ML estimates for real and hypothetical materials (not first-principles results)

Crystal  Space group  Method  Result
GaTiSbO6  P4_2nm, No. 102  ML-r2SCAN, quasi-harmonic to first order  r²SCAN orientation-averaged coefficient of linear thermal expansion at 300 K 5.4 ×10⁻⁶ K⁻¹
Nb4Cr3  Cm, No. 8  ML-r2SCAN+rVV10, quasi-harmonic to first order  r²SCAN orientation-averaged coefficient of linear thermal expansion at 300 K 7.6 ×10⁻⁶ K⁻¹
strontium orthogermanate  Pnma, No. 62  ML-r2SCAN, quasi-harmonic to first order  r²SCAN orientation-averaged coefficient of linear thermal expansion at 300 K 8.4 ×10⁻⁶ K⁻¹
Ti7VSn8  P4/mmm, No. 123  ML-r²SCAN  average linear thermal expansion coefficient at 300 K 12.0 ×10⁻⁶ K⁻¹
Mn2SrSi  Fm-3m  ML-r2SCAN, quasi-harmonic to first order  r²SCAN orientation-averaged coefficient of linear thermal expansion at 300 K 18.5 ×10⁻⁶ K⁻¹
Ac2MoO6  P-1, No. 2  ML-r2SCAN, quasi-harmonic to first order  r²SCAN orientation-averaged coefficient of linear thermal expansion at 300 K 10.4 ×10⁻⁶ K⁻¹
CaBe8N6  C2/m, No. 12  ML-r²SCAN  average linear thermal expansion coefficient at 300 K 8.4 ×10⁻⁶ K⁻¹
Li4SmMgZn3N5  Amm2, No. 38  ML-r2SCAN, quasi-harmonic to first order  r²SCAN orientation-averaged coefficient of linear thermal expansion at 300 K 12.5 ×10⁻⁶ K⁻¹
AlHf3N2  P63/mmc  ML-r²SCAN  average linear thermal expansion coefficient at 300 K 7.1 ×10⁻⁶ K⁻¹
In2GeO  I-42d  ML-r²SCAN  average linear thermal expansion coefficient at 300 K 8.3 ×10⁻⁶ K⁻¹
Y3O  R32, No. 155  ML-r²SCAN  average linear thermal expansion coefficient at 300 K 9.3 ×10⁻⁶ K⁻¹
YLuO3  P-1, No. 2  ML-r²SCAN  average linear thermal expansion coefficient at 300 K 6.0 ×10⁻⁶ K⁻¹